tetragonal Sc2Pd8Te in P4/mmm, tetragonal was studied in ML-DFT (r2SCAN), where its interband contribution to ε_2 at 1.5 eV equals 34.1.
La2Ni2Al in P4/mbm was studied in ML-DFT (r2SCAN), where its interband contribution to ε_2 at 1.5 eV equals 26.2.
Within ML-DFT (r2SCAN), tetragonal Dy3Zn10As6P2 in P4mm, tetragonal is found to have an interband contribution to ε_2 at 1.5 eV of 9.6.
Within ML-DFT (r2SCAN), tetragonal Sr12Y7NiAgAu9 in P4mm, tetragonal is found to have an interband contribution to ε_2 at 1.5 eV of 16.5.
orthorhombic Ca3Ir2Cu2Si4 in Immm, orthorhombic was studied in ML-DFT (r2SCAN), where its interband contribution to ε_2 at 1.5 eV equals 20.2.
Within ML-DFT (r2SCAN), orthorhombic Ca5Pd6Mo in Immm, orthorhombic is found to have an interband contribution to ε_2 at 1.5 eV of 23.0.
monoclinic Ni3Cu4Sn2 in C2/m, monoclinic was studied in ML-DFT (r2SCAN), where its interband contribution to ε_2 at 1.5 eV equals 14.4.
rhombohedral Gd2CoGa6Pb4 in R-3m, rhombohedral was studied in ML-DFT (r2SCAN), where its interband contribution to ε_2 at 1.5 eV equals 36.7.
orthorhombic Au2ZrPd4Ge4 in Immm, orthorhombic was studied in ML-DFT (r2SCAN), where its interband contribution to ε_2 at 1.5 eV equals 26.8.
Within ML-DFT (r2SCAN), orthorhombic La3RuC3 in Cmcm, orthorhombic is found to have an interband contribution to ε_2 at 1.5 eV of 14.6.
Within ML-DFT (r2SCAN), monoclinic Y6SiS5 in C2/m, monoclinic is found to have an interband contribution to ε_2 at 1.5 eV of 1.24.
Within ML-DFT (r2SCAN), cubic Fe4B3N3 in Fm-3m, cubic is found to have an interband contribution to ε_2 at 1.5 eV of 21.6.